- AlMg2Ge2P5 [#20]: ML-r2SCAN shifted to the HSE06 gap theoretical maximum power conversion efficiency of a 0.5 μm thick solar cell from direct absorption 11.4 %
- Cs2NaScBi2 [Ibam]: ML-r2SCAN+rVV10 shifted to the HSE06 gap theoretical maximum power conversion efficiency of a 0.5 μm thick solar cell from direct absorption 22.8 %
- C12H8CdN2O5 [P-1]: ML-r2SCAN+rVV10 shifted to the HSE06 gap theoretical maximum power conversion efficiency of a 0.5 μm thick solar cell from direct absorption 0.2 %
- VAl7F12 [#2]: ML-r2SCAN+U shifted to the HSE06 gap theoretical maximum power conversion efficiency of a 0.5 μm thick solar cell from direct absorption 16.6 %
- ordered Ba0.5Sr0.5Br2 [#123]: ML-r2SCAN+rVV10 shifted to the HSE06 gap theoretical maximum power conversion efficiency of a 0.5 μm thick solar cell from direct absorption 0.0 %
- Zr2ZnBaO6 [#123]: ML-r2SCAN shifted to the HSE06 gap theoretical maximum power conversion efficiency of a 0.5 μm thick solar cell from direct absorption 0.0 %
- Bi2Al6Ca3Cs6Te18 [#5]: ML-r2SCAN+rVV10 shifted to the HSE06 gap theoretical maximum power conversion efficiency of a 0.5 μm thick solar cell from direct absorption 10.8 %
- AlLi7F12 [#9]: ML-r2SCAN shifted to the HSE06 gap theoretical maximum power conversion efficiency of a 0.5 μm thick solar cell from direct absorption 0.0 %
- PdTlLiF6 [#102]: ML-r2SCAN shifted to the HSE06 gap theoretical maximum power conversion efficiency of a 0.5 μm thick solar cell from direct absorption 1.3 %
- CoAg7F12 [#2]: ML-r2SCAN+U shifted to the HSE06 gap theoretical maximum power conversion efficiency of a 0.5 μm thick solar cell from direct absorption 28.3 %
- CrRb2O4 [#62]: ML-r2SCAN shifted to the HSE06 gap theoretical maximum power conversion efficiency of a 0.5 μm thick solar cell from direct absorption 0.0 %
- C8H9FO2 [#36]: ML-r2SCAN+rVV10 shifted to the HSE06 gap theoretical maximum power conversion efficiency of a 0.5 μm thick solar cell from direct absorption 0.0 %
- Mn2La3CaO8 [#38]: ML-r2SCAN+U shifted to the HSE06 gap theoretical maximum power conversion efficiency of a 0.5 μm thick solar cell from direct absorption 22.3 %
- C7F5N [#7]: ML-r2SCAN+rVV10 shifted to the HSE06 gap theoretical maximum power conversion efficiency of a 0.5 μm thick solar cell from direct absorption 1.4 %
- CsSrNiF5 [Imma]: ML-r2SCAN shifted to the HSE06 gap theoretical maximum power conversion efficiency of a 0.5 μm thick solar cell from direct absorption 0.0 %
- La2SiO4Cl2 [#2]: ML-r2SCAN+rVV10 shifted to the HSE06 gap theoretical maximum power conversion efficiency of a 0.5 μm thick solar cell from direct absorption 0.0 %
- EuZn2LiF8 [#139]: ML-r2SCAN shifted to the HSE06 gap theoretical maximum power conversion efficiency of a 0.5 μm thick solar cell from direct absorption 0.2 %
- PH4Be2BO3F2 [#146]: ML-r2SCAN+rVV10 shifted to the HSE06 gap theoretical maximum power conversion efficiency of a 0.5 μm thick solar cell from direct absorption 0.0 %
- PdRb2S2 [#71]: ML-r2SCAN+rVV10 shifted to the HSE06 gap theoretical maximum power conversion efficiency of a 0.5 μm thick solar cell from direct absorption 4.1 %
- Sr2Ca2AsCl5 [Iba2]: ML-r2SCAN+rVV10 shifted to the HSE06 gap theoretical maximum power conversion efficiency of a 0.5 μm thick solar cell from direct absorption 10.8 %
- Cu3ZrLa3S8 [#62]: ML-r2SCAN shifted to the HSE06 gap theoretical maximum power conversion efficiency of a 0.5 μm thick solar cell from direct absorption 22.8 %
- spinel Al5CuS8: ML-r2SCAN+rVV10 shifted to the HSE06 gap theoretical maximum power conversion efficiency of a 0.5 μm thick solar cell from direct absorption 7.2 %
- La2CaS4 [#63]: ML-r2SCAN shifted to the HSE06 gap theoretical maximum power conversion efficiency of a 0.5 μm thick solar cell from direct absorption 5.5 %
- Zr2I3F3 [#189]: ML-r2SCAN+rVV10 shifted to the HSE06 gap theoretical maximum power conversion efficiency of a 0.5 μm thick solar cell from direct absorption 21.0 %